Estimated by a model fitted to DFT

Calculations on an interstitial N atom next to an interstitial N atom in baddeleyite-type hafnia with ML-HSE yield a pair binding energy for (N_i-N_i) (q = -6) from N_i (q = -3) + N_i (q = -3) (positive if bound) of -1.05 eV.
Calculations on diffusion of interstitial Cr in 3C-silicon carbide in F-43m (q = +2) with ML-r²SCAN yield a migration barrier of 3.18 eV.
With estimated r²SCAN, we obtain for Cd migration by the vacancy mechanism in Ga2O3 in C2/m (β-phase, on Ga's site, paired with a vacancy of Ga, charge -4) a migration barrier of 2.04 eV.
Calculations on substitutional C on the O site next to an interstitial Be atom in monoclinic zirconium dioxide with surrogate HSE yield a pair binding energy for (C_O-Be_i) (q = +8) from C_O (q = +6) + Be_i (q = +2) (positive if bound) of -1.53 eV.
With ML-predicted HSE, we obtain for Ba migration by the vacancy mechanism in Si in Fd-3m (diamond-cubic, on Si's site, paired with a vacancy of Si, charge -1) a migration barrier of 2.58 eV.
Calculations on substitutional Mo on the Sn site next to an interstitial N atom in α-stannous oxide with estimated HSE yield a pair binding energy for (Mo_Sn-N_i) (q = +1) from Mo_Sn (q = +2) + N_i (q = -1) (positive if bound) of 1.2 eV.
With surrogate HSE, we obtain for substitutional S on the O site next to an interstitial Ni atom in cubic indium(III) oxide (remark: shallow levels aren't counted) a charge-state transition level (+2/+4) referenced to the VBM of 0.93 eV.
Calculations on interstitial F next to interstitial vanadium (V, which isn't a vacancy) in h-BN in P63/mmc with surrogate HSE (remark: shallow levels aren't counted) yield a charge-state transition level (0/+1) referenced to the VBM of 3.56 eV.